ML estimates

Crystal; Method; Remark; Electron barrier from the first layer into the second [eV]
β-Al0.5In0.25Ga1.25O3/β-Al1.25In0.25Ga0.5O3 heterojunction, strained to β-Al0.25Ga1.75O3 (010); an ML model of a dielectric-dependent hybrid+SOC; this method failed a lab check; 0.5
LaAl0.75Sc0.25O3/SrSnO3 on CaTiO3(001); an ML model of a dielectric-dependent hybrid+SOC; this method failed a lab check; -2.0
Ba0.5Sr0.5HfO3/KTa0.75Nb0.25O3 heterojunction, strained to SrSnO3 (001); an ML model of a dielectric-dependent hybrid+SOC; this method failed a lab check; -2.3
Ba0.5Ca0.5Zr0.75Ge0.25O3/LaAlO3 heterojunction, strained to BiAl0.25Sc0.75O3 (001); an ML model of a dielectric-dependent hybrid+SOC; this method failed a lab check; 0.1
Ba0.5Pb0.5Hf0.25Ge0.75O3/AgTaO3 heterojunction, strained to Sr0.5Pb0.5TiO3 (001); an ML model of a dielectric-dependent hybrid+SOC; this method failed a lab check; 0.0
β-Ga2O3/β-Al0.5In0.5GaO3 heterojunction, strained to β-Al1.25In0.5Ga0.25O3 (001); an ML model of a dielectric-dependent hybrid+SOC; this method failed a lab check; 0.0
NaNbO3/SrHf0.5Ge0.5O3 on K0.5Na0.5NbO3(001); an ML model of a dielectric-dependent hybrid+SOC; this method failed a lab check; 3.3
La0.5Bi0.5ScO3/PbSnO3 heterojunction, strained to Ba0.5Pb0.5TiO3 (001); an ML model of a dielectric-dependent hybrid+SOC; this method failed a lab check; -0.9
β-Al0.5In0.25Ga1.25O3/β-Al1.25In0.25Ga0.5O3 heterojunction, strained to β-Al0.25Ga1.75O3 (−201); an ML model of a dielectric-dependent hybrid+SOC; this method failed a lab check; 0.5
NaNbO3/SrHf0.5Ti0.5O3 heterojunction, strained to PbZr0.75Sn0.25O3 (001); an ML model of a dielectric-dependent hybrid+SOC; this method failed a lab check; 1.2
PbZr0.25Ti0.75O3/Ba0.5Sr0.5Zr0.25Ti0.75O3 heterojunction, strained to SrTiO3 (001); an ML model of a dielectric-dependent hybrid+SOC; this method failed a lab check; 0.1
SrHf0.25Ge0.75O3/AgNbO3 heterojunction, strained to NdGaO3 (001); an ML model of a dielectric-dependent hybrid+SOC; this method failed a lab check; -1.7
β-Al0.5In0.5GaO3/β-AlIn0.5Ga0.5O3 on β-In0.5Ga1.5O3(−201); an ML model of a dielectric-dependent hybrid+SOC; this method failed a lab check; 0.2
SrZrO3/BiGaO3 heterojunction, strained to SrTiO3 (001); an ML model of a dielectric-dependent hybrid+SOC; this method failed a lab check; -1.4
LaAl0.5In0.5O3/Ba0.5Pb0.5Hf0.25Ti0.75O3 heterojunction, strained to KTaO3 (001); an ML model of a dielectric-dependent hybrid+SOC; this method failed a lab check; -2.8
BiSc0.5Lu0.5O3/K0.5Na0.5SbO3 heterojunction, strained to PrScO3 (001); an ML model of a dielectric-dependent hybrid+SOC; this method failed a lab check; -2.7